# Values estimated by a neural network for materials that may not exist (not simulated directly)

| crystal | space group | theory | result |
|---|---|---|---|
| BaCClO₃ | Cmc2₁, No. 36 | ML-r²SCAN + SOC | linear-in-k valence-band spin-splitting parameter 0.0622 eV Å |
| Cu₃₆Li₃NiSi₉ | Cmmm, No. 65 | ML-r2SCAN | magnetic moment 0.000 μB/atom |